Surrogate-model predictions

RuAl (110) in contact with YAlO$_3$ (001); surrogate r2SCAN+rVV10 (remark: this method failed a lab check: a work of adhesion's change between two substrates); work of separation 1.74 J/m²
K$_2$PtS$_2$ (011) (Immm) on a BaZnF$_4$ (110) (Cmc2$_1$) substrate; surrogate r2SCAN+rVV10; work of separation 0.83 J/m²
Pm-3m ScRh3(111) on P63/mmc Mg(0001); surrogate r2SCAN+rVV10; work of separation 2.76 J/m²
Pt$_2$Si (101) (I4/mmm) on a NbN (10$\bar{1}$2) (P$\bar{6}$m2) substrate; surrogate r2SCAN+rVV10; work of separation 3.61 J/m²
Ta$_2$N (0001) (P$\bar{3}$1m) on a GaN (10$\bar{1}$0) (P6$_3$mc) substrate; surrogate r2SCAN+rVV10 (remark: this method failed a lab check: work of separation); work of separation 4.12 J/m²
Ir$_4$Si$_5$ (001) (P2$_1$/m) on a CdAs$_2$ (100) (I4$_1$22) substrate; surrogate r2SCAN+rVV10 (remark: this method failed a lab check: work of separation); work of separation 1.55 J/m²
BiF$_3$ (101) (Pnma) on an InSe (0001) (R3m) substrate; surrogate r2SCAN+rVV10; work of separation 0.26 J/m²
P63/mmc Re(10-11) on P63mc AlN(11-20); surrogate r2SCAN+rVV10 (remark: this method failed a lab check: work of separation); work of separation 2.85 J/m²
Pm-3m ScPd3(111) on P-6m2 GaSe(0001); surrogate r2SCAN+rVV10 (remark: this method failed a lab check: work of separation); work of separation 0.99 J/m²
WS$_2$ (0001) (P6$_3$/mmc) on a CdS (0001)A (P6$_3$mc) substrate; surrogate r2SCAN+rVV10; work of separation 0.27 J/m²
P4/mmm NbIr(100) on P63/mmc Zn(0001); surrogate r2SCAN+rVV10; work of separation 3.51 J/m²
Co$_2$Si (101) (Pnma) on an YGa$_2$ (10$\bar{1}$1) (P6/mmm) substrate; surrogate r2SCAN+rVV10; work of separation 3.35 J/m²